| Crystal | Symmetry | Theory | Estimated bandgap [eV] |
|---|---|---|---|
| LaNCl | R-3m | ML-HSE06 hybrid DFT | 1.44 |